All values below are estimates from a machine-learned model of what the named method would give, not calculations or measurements. Some random noise has been added.

Checked the ML-predicted HSE06 defect-pair binding energy for zinc-blende ZnTe with the Cd_Zn substitutional defect sitting right next to a single N atom replacing Te (remark: all defects neutral) and got about 0.43 eV.
Based on ML-predicted r2SCAN+rVV10, the relaxed separation work for W2C(111) (ζ-Fe2N structure) coated with Tl(0001), with F at 10.9 atoms per nm² at the boundary (remark: this method has passed no lab check, and failed one on pairs that react) is estimated at 1.2 J/m2.
If ML-predicted r2SCAN is used for the Co(0001)-on-fluorite-type ThO2(111) interface carrying 7.4 atoms/nm² of B (remark: not checked against measurements), the resulting interfacial work of separation is 1.8 J/m2.
The ML-predicted HSE06 result for the neutral-pair binding energy of the nearest-neighbour pair of one Zr atom in an interstitial position and one W atom in an interstitial position in quartz-type GeO2 is 0.2 eV.
We consider litharge-type PbO(001) coated with Ru(0001), with 8.4e14 atoms/cm² of Si at the boundary (remark: not checked against measurements), for which the ML-predicted r2SCAN work of adhesion (energy per area to part the interface into relaxed surfaces, leaving the impurity where the energy is lower) is about 0.0 J/m2.
